Q: What does ML-r2SCAN+rVV10 give for monoclinic K5YHf4Ag2Se12S2 in C2/m, No. 12?
A: The electron effective mass is 1.1 m₀.

Q: What does ML-r2SCAN meta-GGA give for Y7Al4V8Ga16 in P-43m?
A: The formation energy per atom is -0.5 eV per atom.

Q: What does ML-HSE06 + spin-orbit coupling give for the junction between In0.0625Al0.3125Ga0.625Sb and Al0.6875Ga0.3125Sb, strained to In0.125Al0.875Sb (001) (remark: this method failed a lab check)?
A: The hole barrier from the first layer into the second layer is 0.2 eV.

Task: estimate the ML-r2SCAN+rVV10 result for monoclinic B10H8I2N2Pd in C2/c, No. 15.
Answer: electron effective mass 3 m₀

Task: estimate the ML-r2SCAN meta-GGA result for TmRh6Ge6 in P6/mmm.
Answer: modulus of rigidity (G) 85 GPa

Task: estimate the ML-r2SCAN meta-GGA result for an isolated Tb solute atom in fcc Pd.
Answer: heat of solution ΔH_sol from the pure element -3.4 eV

Q: What does ML-r2SCAN+rVV10 give for amorphous SiC0.075N0.175 (density 2.216 g/cm³) (remark: a learned potential made the glass)?
A: The formation energy E_f is 0.1 eV per atom.

Task: estimate the ML-r2SCAN meta-GGA result for tetragonal Ba4Ca6SmRh in P4mm, No. 99.
Answer: bulk elastic modulus 15 GPa

Q: What does ML-r2SCAN meta-GGA give for rhombohedral Ca2RuMn3(11-23) surface in R-3m, No. 166?
A: The workfunction is 3.1 eV.

Task: estimate the ML-RPBE result for orthorhombic Bi2ZrO5(001) surface in Pnma, No. 62.
Answer: ΔE_H (RPBE) 0.6 eV

Task: estimate the ML-r2SCAN+rVV10 result for amorphous arsenic-antimony-tellurium-selenium (8 at.% As, 41 at.% Sb, 12 at.% Te and 39 at.% Se) (remark: a learned potential made the glass).
Answer: modulus of elasticity in tension 21 GPa

Q: What does ML-HSE06 hybrid DFT give for monoclinic Y2TeO6(102) surface in P2_1/c, No. 14 (from the bulk band edges)?
A: The valence band maximum below the vacuum level is 8.0 eV.

Q: What does ML-r2SCAN+U give for cubic Be3C4N2O12(110) surface in I2_13, No. 199 (from the bulk band edges)?
A: The valence band maximum below the vacuum level is 8.6 eV.

Q: What does ML-r2SCAN+rVV10 give for barium-magnesium-germanium glass (81 at.% Ba, 5 at.% Mg and 14 at.% Ge) (remark: a learned potential made the glass)?
A: The ρ is 4.5 g/cm^3.

Task: estimate the ML-r2SCAN+rVV10 result for trigonal K2Cd2SbI3 in P321, No. 150.
Answer: estimated bandgap energy 1.3 eV

Q: What does ML-r2SCAN+rVV10 give for Y5AsTe4 in I4/mmm?
A: The estimated bandgap energy is 0.0 eV.